A fitted model's guesses for possibly hypothetical materials (not first-principles results):

Calculations on LiCa4GaAs4 [No. 4] with ML-r2SCAN (remark: without LO-TO splitting) yield a highest phonon wavenumber at q = 0 (without LO–TO splitting) of 338 cm⁻¹.
Calculations on CaMn2FeB4F22 [No. 2] with ML-HSE06 yield an ε_∞ of 2.03.
Calculations on K2LaPuFeF12 [No. 2] with ML-GW (G0W0 from r2SCAN) yield an estimated bandgap energy of 4.90 eV.
With ML-r2SCAN, we obtain for Y2ScZn6 [No. 191] a plasma frequency ω_p of 4.80 eV.
Calculations on Mg on Cu's site in Cu2HgSiSe3S [Cm] with ML-HSE06 (remark: further charges may be stable) yield an ε(0/+1) − E_v of 1.05 eV.
With ML-r2SCAN, we obtain for a neutral O monovacancy (V_{O}) in NaNO3 [No. 161] (μ_O at the O-rich limit) an E_form of 1.26 eV.
Calculations on a neutral Sb vacancy in Sr3Sb2O [Pbam] (Sb-rich) with ML-r2SCAN+rVV10 yield an E_form of 1.73 eV.
Calculations on amorphous Pb13.6Ti12.2W9.1O65.2 with ML-r2SCAN+rVV10 (remark: a learned potential made the glass) yield a per-atom formation energy of -2.43 eV per atom.